Estimated by a model fitted to DFT

film of SmRh(111) [Pm-3m] on ThRh3(111) [Pm-3m] by ML-estimated r²SCAN+rVV10 => W_sep 3.48 J m⁻²
film of Ti2InN(0001) [P63/mmc] on KNdS2(0001) [R-3m] by ML-estimated r²SCAN+rVV10 (remark: this method failed a lab check: work of separation) => W_sep 0.54 J m⁻²
film of CdGeAs2(110) [I-42d] on CuInSe2(110) [I-42d] by ML-estimated r²SCAN+rVV10 => W_sep 1.16 J m⁻²
film of Ta2N(0001) [P-31m] on ThSe2(001) [Pnma] by ML-estimated r²SCAN+rVV10 (remark: this method failed a lab check: work of separation) => W_sep 2.57 J m⁻²
film of NbGa3(112) [I4/mmm] on NiSb2(010) [Pnnm] by ML-estimated r²SCAN+rVV10 => W_sep 1.59 J m⁻²
P-6m2 TaN(11-20) on C2/m Ca3V2O8(201) by ML-estimated r²SCAN+rVV10 (remark: this method failed a lab check: work of separation) => W_sep 1.98 J m⁻²
film of Pd2Si(10-10) [P-62m] on HfO2(11-1) [P21/c] by ML-estimated r²SCAN+rVV10 (remark: this method failed a lab check: work of separation) => W_sep 1.4 J m⁻²
film of ZrN(100) [Fm-3m] on BaTe(100) [Fm-3m] by ML-estimated r²SCAN+rVV10 (remark: this method failed a lab check: work of separation) => W_sep 0.7 J m⁻²
In(101)/MoO2(−101) interface by ML-estimated r²SCAN+rVV10 (remark: this method has passed no lab check, and failed one on pairs that react) => W_sep 0.75 J m⁻²
Im-3m W(111) on P63mc BeO(10-10) by ML-estimated r²SCAN+rVV10 (remark: this method failed a lab check: work of separation) => W_sep 1.2 J m⁻²
P63/mmc WB2(0001) on Pm-3m NdB6(111) by ML-estimated r²SCAN+rVV10 => W_sep 3.87 J m⁻²
film of RbO(001) [Immm] on Al2O3(0001) [R-3c] by ML-estimated r²SCAN+rVV10 => W_sep 1.06 J m⁻²
P63/mmc CrSb(10-10) on P63/m Nb3Se4(10-10) by ML-estimated r²SCAN+rVV10 => W_sep 1.03 J m⁻²
Sn(100)/NiSi(011) interface by ML-estimated r²SCAN+rVV10 (remark: this method has passed no lab check, and failed one on pairs that react) => W_sep 1.79 J m⁻²
Fm-3m Ir(100) on P-3m1 La2O2S(0001) by ML-estimated r²SCAN+rVV10 (remark: this method failed a lab check: work of separation) => W_sep 1.64 J m⁻²
film of BaO(100) [Fm-3m] on ZnTe(100) [F-43m] by ML-estimated r²SCAN+rVV10 => W_sep 0.73 J m⁻²
film of MgAl2O4(100) [Fd-3m] on BaMg2Sb2(0001) [P-3m1] by ML-estimated r²SCAN+rVV10 => W_sep 1.54 J m⁻²
film of Ni3Se2(11-20) [R32] on CdSnAs2(100) [I-42d] by ML-estimated r²SCAN+rVV10 (remark: this method failed a lab check: work of separation) => W_sep 1.81 J m⁻²
Pnnm OsAs2(101) on Pm-3m BaSnO3(100) by ML-estimated r²SCAN+rVV10 => W_sep 1.43 J m⁻²
P63/mmc Ti2AlN(0001) on P63mc CdBr2(0001) by ML-estimated r²SCAN+rVV10 (remark: this method failed a lab check: work of separation) => W_sep 1.56 J m⁻²
film of SmSF(001) [P4/nmm] on WS2(0001) [P63/mmc] by ML-estimated r²SCAN+rVV10 => W_sep 0.25 J m⁻²
film of K(100) [Im-3m] on ZnGeP2(100) [I-42d] by ML-estimated r²SCAN+rVV10 (remark: this method failed a lab check: work of separation) => W_sep 1.17 J m⁻²
Pm-3m TiRe(111) on Pnnm Bi2O2S(110) by ML-estimated r²SCAN+rVV10 (remark: this method failed a lab check: work of separation) => W_sep 2.77 J m⁻²
film of Pd2B(101) [Pnnm] on SnTe(110) [Fm-3m] by ML-estimated r²SCAN+rVV10 (remark: this method failed a lab check: work of separation) => W_sep 1.33 J m⁻²
film of Pd2B(101) [Pnnm] on MoSe2(0001) [P63/mmc] by ML-estimated r²SCAN+rVV10 (remark: this method failed a lab check: work of separation) => W_sep 0.84 J m⁻²
film of MgWO4(110) [P2/c] on C(110) [Fd-3m] by ML-estimated r²SCAN+rVV10 => W_sep 1.19 J m⁻²
film of TmMg(100) [Pm-3m] on AgGaSe2(103) [I-42d] by ML-estimated r²SCAN+rVV10 (remark: this method failed a lab check: work of separation) => W_sep 2.83 J m⁻²
film of Pd3Sn(111) [Pm-3m] on RhTe(10-10) [P63/mmc] by ML-estimated r²SCAN+rVV10 => W_sep 1.41 J m⁻²
Fd-3m TiW(110) [bcc (110)] on Fd-3m YRh2(111) by ML-estimated r²SCAN+rVV10 => W_sep 3.64 J m⁻²
I4/mcm Fe2B(211) on Fm-3m ScSb(100) by ML-estimated r²SCAN+rVV10 => W_sep 2.04 J m⁻²
film of ZrH2(101) [I4/mmm] on TaN(11-20) [P-62m] by ML-estimated r²SCAN+rVV10 => W_sep 2.96 J m⁻²
Ba(110)/N-terminated Ti3AlN(111) interface by ML-estimated r²SCAN+rVV10 (remark: this method has passed no lab check, and failed one on pairs that react) => W_sep 1.82 J m⁻²